Machine-learning estimates, not calculations

| crystal | space group | system | theory | remark | result |
|---|---|---|---|---|---|
| bixbyite In2O3 | Ia-3 | Y on In's site next to interstitial O | surrogate HSE06 | shallow levels aren't counted | (0/2−) defect level below the bottom of the conduction band 0.16 eV |
| wurtzite GaN | P63mc | As on N's site next to interstitial Cu | ML-estimated HSE06 | shallow levels aren't counted | (2+/+) defect level below the bottom of the conduction band 2.5 eV |
| low quartz (silicon(IV) oxide) | - | pair made of interstitial N and interstitial H | ML-estimated HSE06 | shallow levels aren't counted | (2+/+) defect level below the bottom of the conduction band 7.19 eV |
| ZB gallium monoarsenide | - | pair made of a vacant As site and Na at the Ga position | ML-HSE06 | shallow levels aren't counted | (+/−) defect level below the bottom of the conduction band 0.88 eV |
| CuAu-I ordered InGaAs2 | P-4m2 | Sn on In's site next to Ta on In's site, an ordered alloy | ML-HSE06 | shallow levels aren't counted | (3+/2+) defect level below the bottom of the conduction band 0.53 eV |
| cubic zinc(II) sulfide | - | pair made of C at the S position and Al at the Zn position | surrogate HSE06 | shallow levels aren't counted | (+/0) defect level below the bottom of the conduction band 2.93 eV |
| elemental silicon-I | - | pair made of substitutional Sn and substitutional Ag | surrogate HSE06 | shallow levels aren't counted | (0/−) defect level below the bottom of the conduction band 0.37 eV |
| monoclinic zirconium oxide | - | pair made of Li at the Zr position and Cl at the O position | ML-estimated HSE06 | shallow levels aren't counted | (2+/0) defect level below the bottom of the conduction band 4.35 eV |
| polar orthorhombic hafnium dioxide | Pca21 | pair made of a native O interstitial and W at the Hf position | ML-predicted HSE06 | shallow levels aren't counted | (3−/5−) defect level below the bottom of the conduction band 0.78 eV |
| alpha-aluminium oxide | R-3c | pair made of P at the Al position and Li at the Al position | ML-predicted HSE06 | shallow levels aren't counted | (+/0) defect level below the bottom of the conduction band 7.33 eV |
| B4 zinc monoxide | - | pair made of interstitial K and Ge at the Zn position | ML-estimated HSE06 | shallow levels aren't counted | (3+/2+) defect level below the bottom of the conduction band 0.66 eV |
| beta-gallia | - | pair made of a native Ga interstitial and Ge at the Ga position | ML-HSE06 | shallow levels aren't counted | (4+/2+) defect level below the bottom of the conduction band 1.07 eV |